These calculated values have been blurred a little, so none is exact

crystal  case  functional  remark  result
litharge-type SnO  Sn monovacancy immediately neighbouring N substituting for O  approximate HSE06  -  transition level above valence band (-1/-3) 0 eV
monoclinic ZrO2  Ga_Zr substitutional defect adjacent to the F interstitial  approximate HSE06  Ga_Zr–F_i(+1) can rearrange into a lower defect; a lower state of Ga_Zr–F_i(+1) may be missing; F_i(+1) can rearrange into a lower defect; F_i can rearrange into a lower defect  binding energy for Ga_Zr(0) + F_i(+1) → Ga_Zr–F_i(+1) 2.18 eV